Machine-learning estimates, not calculations

Compound & Functional & Remark & Work of separation W$_{sep}$ [J/m^2] \\
\hline
PrHg (110)/V (110) & estimated r2SCAN+rVV10 & - & 2.85 \\
Fm-3m Ag(111) on Pnma YAlO3(100) & estimated r2SCAN+rVV10 & this method failed a lab check: work of separation & 0.93 \\